Assume the ML-estimated χ of BaZn3Hg9Te13 is 4.77 electronvolts.